Fe4Co3Pt [Im-3m, #229] by ML-r2SCAN -> abs((N_↑ − N_↓)/(N_↑ + N_↓)) at EF 55.7 %
CuGaSeS [I212121], Si on Ga's site, in the growth that favours it most by ML-r2SCAN with HSE06 band edges (remark: further charges may be stable) -> formation energy in the 0 charge state with the Fermi level at the valence band maximum 1.51 eV
Ca3ZnSe4 [Cm], (11-1) surface, from the bulk band edges by ML-HSE06 -> electron affinity χ 2.40 eV
Al2In2PtO7 [Cm, #8] by ML-r2SCAN -> IIR of the strongest band 1343 km/mol